Predictions of a model fitted to DFT for known or invented materials (not calculations)

Task: estimate the ML-r2SCAN and r2SCAN+rVV10 result for WO2F2 (Cc).
Answer: ε(0) 13.3

Q: What does ML-DFT-r2SCAN give for trigonal Ba9Sr3Ti4O20 (P3m1)?
A: The estimated energy gap is 3.09 eV.

Q: What does ML-DFT-HSE06 give for a Pt_La center in monoclinic LaIn3Te6 (P2_1/m) (remark: further charges may be stable)?
A: The acceptor level (-/0) above Ev is 0.04 eV.

Task: estimate the ML-r2SCAN+rVV10 with HSE06 band edges result for calcium (111) in contact with scandium oxide (110) (bixbyite structure).
Answer: Schottky barrier Φn 1.06 eV

Task: estimate the ML-HSE06 + spin-orbit coupling result for the In0.5625Ga0.4375As0.0625Sb0.9375–In0.25Al0.75As0.5Sb0.5 heterointerface, (001) orientation, at the in-plane lattice constant of GaAs (remark: this method failed a lab check).
Answer: valence band offset ΔEv (positive if lower in In0.25Al0.75As0.5Sb0.5) 0.90 eV

Task: estimate the ML-DFT-r2SCAN result for the interchange of one Si atom and one Gd atom in orthorhombic Gd2Si2O7 (C222_1) (charge: 0).
Answer: formation energy of a close antisite pair 4.93 eV

Task: estimate the ML-r2SCAN+rVV10 result for the interchange of one Ag atom and one Se atom in orthorhombic Ag2InGaSe4 (Pmna) (charge: 0).
Answer: formation energy of a close antisite pair 2.23 eV

Q: What does ML-DFT-HSE06 give for Li6Al4InGaTe12 (R3m)?
A: The estimated energy gap is 1.45 eV.

Q: What does ML-DFT-r2SCAN give for amorphous SiO2/HfO2 with an oxide layer of 75% Sr and 25% Nd (remark: a learned potential made the glass; this method failed a lab check; the HfO2 is largely crystalline)?
A: The ΔVT is -1.045 V.

Task: estimate the ML-r2SCAN+rVV10 with HSE06 band edges result for monolayer phosphorene on graphite (remark: this method failed a lab check).
Answer: Schottky barrier Φn 0.74 eV

Q: What does ML-r2SCAN+rVV10 give for antimony (0001) in contact with sodium chloride (001) (rock salt structure) (remark: this method failed a lab check)?
A: The W_sep is 0.20 J m⁻².

Task: estimate the ML model of the study of adsorption in HSE06+D4 (starting from r2SCAN's structures) result for the (01-15) surface of Ca2AgN (R3m).
Answer: adsorption energy E_ads of HCOO calculated using HSE06 with the D4 dispersion correction -3.34 eV

Task: estimate the ML-DFT-r2SCAN result for a film of CoPb on a-SiO2 (remark: a learned potential made the glass; this method failed a lab check).
Answer: Φm,eff 3.96 eV

Task: estimate the ML-r2SCAN with HSE06 band edges result for cobalt deposited on 4H-SiC (000-1) (remark: this method failed a lab check).
Answer: Schottky barrier Φn 1.35 eV

Task: estimate the ML-r2SCAN+rVV10 with HSE06 band edges result for titanium (0001)/CaPdF6 (01-12) (remark: this method failed a lab check).
Answer: Schottky barrier Φn 1.09 eV

Q: What does ML-DFT-r2SCAN give for Rb3Zn2H7 (I-4)?
A: The electron effective mass m* is 0.78 m_0.

Q: What does ML-DFT-r2SCAN give for cubic Mo24GaSi7 (Im-3)?
A: The ωp is 4.19 eV.

Q: What does ML-DFT-r2SCAN give for monoclinic Nb2Pd3Pt2 (C2/m)?
A: The ωp is 3.38 eV.

Q: What does ML-DFT-r2SCAN give for the (311) surface of Sc2ZrIr5P2 (P4/mbm)?
A: The surface formation energy is 1.69 J m⁻².

Q: What does ML-DFT-r2SCAN give for Ba3Mn on amorphous ZrO2 (remark: a learned potential made the glass)?
A: The ideal work of separation with unrelaxed surfaces is 2.94 J m⁻².

Q: What does ML-r2SCAN with HSE06 band edges give for Se on F's site in Sr2BN2F (Pnma) (remark: further charges may be stable)?
A: The acceptor level (-/0) above Ev is 1.02 eV.

Q: What does ML-DFT-r2SCAN give for the (112) surface of Tl2MgF4 (I4/mmm)?
A: The surface formation energy is 0.30 J m⁻².

Q: What does ML-r2SCAN+rVV10 give for a-W24.43Zr0.76O74.81 (remark: a learned potential made the glass)?
A: The tensile modulus is 39.7 GPa.

Q: What does ML-DFT-r2SCAN give for amorphous Ni74Na26 (remark: a learned potential made the glass)?
A: The ΔE_form is 0.26 eV/atom.

Task: estimate the ML-DFT-HSE06 result for a v_P center in triclinic Rb2HPO3 (P-1) (remark: further charges may be stable).
Answer: acceptor level (-/0) above Ev 3.28 eV

Task: estimate the ML-r2SCAN+rVV10 result for orthorhombic Ag2Na2SeS (Amm2).
Answer: electron effective mass m* 0.33 m_0

Q: What does ML-DFT-r2SCAN give for orthorhombic LaMgGe (Pnma)?
A: The ωp is 2.13 eV.

Task: estimate the ML-r2SCAN+rVV10 with HSE06 band edges result for nickel (111) in contact with sodium fluoride (110) (rock salt structure).
Answer: Schottky barrier Φn 3.43 eV

Task: estimate the ML-r2SCAN+rVV10 result for AgMg (110) in contact with Ti-terminated titanium diboride (0001) (aluminium diboride structure) (remark: this method failed a lab check).
Answer: W_sep 3.14 J m⁻²

Task: estimate the ML-r2SCAN+U result for tetragonal BaCo4Br6Cl4 (I4_1/amd).
Answer: hole effective mass 5.2 m_0

Q: What does ML-r2SCAN+rVV10 give for the barium molybdate (101)/nickel diantimonide (101) interface (remark: this method failed a lab check)?
A: The W_sep is 0.36 J m⁻².

Task: estimate the ML-DFT-r2SCAN result for tetragonal Mn5Cd7Ga3Pd (P4_2/nmc).
Answer: electron-phonon resistivity at 300 K 33.1 uOhm cm